Machine-learning estimates, not calculations

Within ML-predicted r²SCAN+rVV10, strontium (001) bonded to MoSi-terminated A15-structured trimolybdenum silicide (001) (remark: this method has passed no lab check, and failed one on pairs that react) is found to have a separation work of 1.92 J/m2.
Within ML-predicted r²SCAN+rVV10, FeB-type zirconium monogermanide (001)/cubic gallium arsenide (111)B (remark: this method failed a lab check: work of separation) is found to have an ideal work of separation (W_sep) of 1.7 J/m2.
Within ML-predicted r²SCAN+rVV10, R-3c Ti2O3(11-20) on Cmcm ZrSi2(010) is found to have an ideal work of separation (W_sep) of 1.98 J/m2.
lithium (110) bonded to N-terminated δ-MoN-structured molybdenum mononitride (11−20) was studied in ML-predicted r²SCAN+rVV10 (remark: this method has passed no lab check, and failed one on pairs that react), where its separation work equals 2.29 J/m2.
Within ML-predicted r²SCAN+rVV10, hexagonal tantalum diboride (10-11)/cubic iridium (111) is found to have an ideal work of separation (W_sep) of 4.08 J/m2.
Within ML-predicted r²SCAN+rVV10, α-Co2Si (100)/B2 YbIn (110) is found to have an ideal work of separation (W_sep) of 3.32 J/m2.
Within ML-predicted r²SCAN+rVV10, Fd-3m LiZn(100) on Pm-3m LaAlO3(110) (remark: this method failed a lab check: work of separation) is found to have an ideal work of separation (W_sep) of 1.11 J/m2.
Within ML-predicted r²SCAN+rVV10, P42/mnm RuO2(100) on Pm-3m LaCd(110) is found to have an ideal work of separation (W_sep) of 3.72 J/m2.
Within ML-predicted r²SCAN+rVV10, tetragonal copper gallium diselenide (110)/cubic cesium lead chloride (110) is found to have an ideal work of separation (W_sep) of 0.35 J/m2.
Within ML-predicted r²SCAN+rVV10, hexagonal tungsten carbide (10-10)/cubic sodium bromide (110) (remark: this method failed a lab check: work of separation) is found to have an ideal work of separation (W_sep) of 0.36 J/m2.
body-centered cubic vanadium (110)/cubic lanthanum hafnate (110) was studied in ML-predicted r²SCAN+rVV10 (remark: this method failed a lab check: work of separation), where its ideal work of separation (W_sep) equals 1.46 J/m2.
Within ML-predicted r²SCAN+rVV10, orthorhombic scandium monogermanide (111)/cubic HoTl (100) is found to have an ideal work of separation (W_sep) of 2.28 J/m2.